Surrogate-model predictions

Crystal  Space group  Case  Method  Binding energy (positive if they attract) (Fermi level at the conduction band's bottom) [eV]
HfO2  Pca21, No. 29  complex formed by an interstitial vanadium atom and a Zr dopant on a Hf site  ML-predicted HSE  -0.06